# Estimates from a network trained on simulations for known or invented materials (not first-principles results)

With ML-DFT (r2SCAN), we obtain for ZrC in contact with H-terminated diamond(111) an interface energy E$_{int}$ of 0.77 J/m2.

Calculations on Nb2Pd2In (P4/mbm) with ML-DFT (r2SCAN) yield a shear modulus of elasticity of 61 GPa.

Calculations on a VS$_{2}$ contact to monolayer MoS$_{2}$ with ML-r2SCAN+rVV10 yield an unrelaxed W$_{sep}$ of 0.33 J/m2.

Calculations on Ca2CrSiO7·3H2O (R3) with ML-r2SCAN+rVV10 yield an effective mass of electrons of 16.4 m_e.

With ML-DFT (r2SCAN), we obtain for C in Pt at 600 K a grain boundary segregation free energy of -0.35 eV.

With ML-DFT (r2SCAN), we obtain for the (01-12) surface of Ca2YPaO6 (R3) a surface formation energy of 1.13 J/m2.

With ML-DFT (r2SCAN), we obtain for the (001) surface of NaCdAs (P4/nmm) an ionisation energy of 2.89 eV.

Calculations on a TaFeNi$_{3}$Sn$_{12}$Os(0 1 0) slab (Imma, orthorhombic) with ML-DFT (r2SCAN) yield a surface formation energy of 0.81 J/m2.

Calculations on NbGa7Cu7Ni11Pt7 (P1) with ML-DFT (r2SCAN) yield an estimated bandgap energy of 0.00 eV.

With ML-DFT-LDA, we obtain for an AuS$_{3}$(1 0 0) slab (Fm-3m, cubic) a WF of 5.46 eV.

With ML-r2SCAN+rVV10 with HSE06 band edges, we obtain for P-6m2 WC(10-10) on P2/c InTaO4(010) (remark: this method failed a lab check) a barrier height Φ$_{Bn}$ of 1.86 eV.

Calculations on the Zn$_{0.375}$Cd$_{0.625}$Se/In$_{0.75}$Al$_{0.25}$As$_{0.5}$Sb$_{0.5}$ heterojunction (substrate: InP(001)) with ML-HSE06+SOC (remark: this method failed a lab check) yield a valence-band offset (Zn$_{0.375}$Cd$_{0.625}$Se minus In$_{0.75}$Al$_{0.25}$As$_{0.5}$Sb$_{0.5}$) of -1.37 eV.

Calculations on BiGeS$_{4}$ (P2$_{1}$/c, monoclinic) with ML-hybrid DFT (HSE06) yield an estimated bandgap energy of 2.29 eV.

With ML-DFT (r2SCAN), we obtain for RuMg on a-HfO$_{2}$ (remark: a learned potential made the glass) a rigid work of separation of 2.24 J/m2.

With ML-r2SCAN+rVV10 with HSE06 band edges, we obtain for K(110) on a corundum-type Al$_{2}$O$_{3}$(11−20) substrate a barrier height Φ$_{Bn}$ of 2.00 eV.

With ML-r2SCAN+rVV10 with HSE06 band edges, we obtain for R-3c ZnCO$_{3}$(10-14) deposited on Fd-3m Si(110) a valence-band offset (ZnCO$_{3}$ minus Si) of -3.54 eV.

Calculations on Fm-3m Ag(111) on an I4/mcm Ba$_{3}$SiO$_{5}$(112) substrate with ML-r2SCAN+rVV10 with HSE06 band edges (remark: this method failed a lab check) yield a barrier height Φ$_{Bn}$ of 4.20 eV.

Calculations on NiAuGa$_{4}$ (P4/mmm, tetragonal) with ML-DFT (r2SCAN) yield a shear modulus of elasticity of 31.7 GPa.

Calculations on K$_{2}$AlP$_{2}$O$_{7}$ (Pnma, orthorhombic) with ML-r2SCAN+rVV10 yield an effective mass of electrons of 0.81 m_e.

Calculations on a Rh(111) contact to monolayer MoS$_{2}$ with ML-r2SCAN+rVV10 yield an unrelaxed W$_{sep}$ of 1.67 J/m2.

With ML-DFT (r2SCAN), we obtain for a Pt$_{3}$Bi$_{2}$Sb(0 1 1) slab (Cmcm, orthorhombic) a surface formation energy of 0.67 J/m2.

Calculations on Sn$_{3}$Ni$_{8}$Hf (P6$_{3}$/mmc, hexagonal) with ML-DFT (r2SCAN) yield a shear modulus of elasticity of 61 GPa.

Calculations on amorphous CoYZrNi (atomic ratio Co:Y:Zr:Ni = 56:22:15:7) with ML-DFT (r2SCAN) (remark: a learned potential made the glass) yield a formation energy of -0.03 eV/atom.

With ML-DFT (r2SCAN), we obtain for Sn$_{3}$Au$_{3}$Ba (Cm, monoclinic) an intrinsic resistivity at 300 K of 46.2 uOhm cm.

With an ML model of a dielectric-dependent hybrid+SOC, we obtain for the BaZr$_{0.25}$Ti$_{0.75}$O$_{3}$/LaAl$_{0.25}$Sc$_{0.75}$O$_{3}$ heterojunction (substrate: BaZr$_{0.75}$Sn$_{0.25}$O$_{3}$(001)) (remark: this method failed a lab check) a conduction-band offset (LaAl$_{0.25}$Sc$_{0.75}$O$_{3}$ minus BaZr$_{0.25}$Ti$_{0.75}$O$_{3}$) of 2.61 eV.

Calculations on amorphous B–Lu–O–N (21.6 at.% B, 21.6 at.% Lu, 40.9 at.% O and 15.9 at.% N) with ML-r2SCAN with HSE06's shift (remark: a learned potential made the glass; this method failed a lab check) yield an estimated optical gap E$_{opt}$ from Tauc extrapolation of 4.47 eV.

Calculations on AcBrF$_{2}$ (Cmcm, orthorhombic) with ML-r2SCAN and HSE06 yield a total (electronic + ionic) dielectric constant of 9.7.

With ML-HSEsol, we obtain for Mg$_{2}$Be$_{2}$SSe$_{3}$ (C2, monoclinic) a total (electronic + ionic) dielectric constant of 7.2.

With ML-DFT (r2SCAN), we obtain for a ScRu$_{2}$Fe$_{4}$In$_{2}$Sn$_{4}$(0 0 1) slab (Cmmm, orthorhombic) a surface formation energy of 1.17 J/m2.

With ML-DFT (r2SCAN), we obtain for a BaSr$_{3}$Sc$_{2}$Be$_{6}$Co$_{4}$(1 1 1) slab (Fm-3m, cubic) a surface formation energy of 0.58 J/m2.

With ML-DFT (r2SCAN), we obtain for Y$_{3}$Ir$_{7}$Ge$_{2}$ (R-3m, rhombohedral) an estimated bandgap energy of 0.00 eV.

With ML-r2SCAN and r2SCAN+rVV10, we obtain for Al$_{2}$BiAs (I-42d, tetragonal) a total (electronic + ionic) dielectric constant of 13.0.